Surrogate-model predictions.

With ML-r²SCAN+rVV10 with HSE06 band edges, we obtain for AlInP₂ (112) (P4̄m2) [zincblende (110)] on LiRhO₂ (0001) (R3̄m) an Ev(AlInP₂) - Ev(LiRhO₂) of -0.5 eV. Calculations on hexagonal CsLaV₂O₇ (P6₃/mmc, no. 194) (evaluated at temperature T = 300 K) with ML-DFT (r2SCAN) yield an isotopically pure lattice thermal conductivity of 1.1 W/m·K. With ML-DFT (r2SCAN), we obtain for non-crystalline tin zinc lead oxide (Zn/(Sn+Zn+Pb) = 0.32, Pb/(Sn+Zn+Pb) = 0.08) (remark: a learned potential made the glass) a static dielectric constant of 15. Calculations on monoclinic ordered Ba₀.₅Ca₀.₅AlGeN₃ (P2₁, no. 4) with ML-hybrid DFT (HSE06) yield a formation energy from the elements of -0.9 eV/atom. Calculations on trigonal ordered Mg₃Zr₄.₅Ti₁.₅TaIr₆ (P3̄m1, no. 164) with ML-r²SCAN+rVV10 yield an estimated band-gap energy of 0.0 eV. With ML-r²SCAN+rVV10, we obtain for bilayer NaAlP₂Se₆ (remark: this method failed a lab check) a work of separation of 0.23 J/m^2. Calculations on orthorhombic Y₂TaTi₆V₂Cu₂ (Pmmm, no. 47) with ML-r²SCAN+rVV10 yield a bulk elastic modulus of 100 GPa. Calculations on P42/mnm CoGa3(100) on Fm-3m K2Te(111) with ML-r²SCAN+rVV10 with HSE06 band edges (remark: this method failed a lab check) yield a Schottky barrier to the conduction band of 0.9 eV.